Calculated results with some random noise added

1. monoclinic hafnium oxide, Si_Hf-Cu_i: approximate DFT-HSE06 binding energy Eb (Si_Hf^1+ + Cu_i^2+ → (Si_Hf–Cu_i)^3+, positive means attraction) 1.21 eV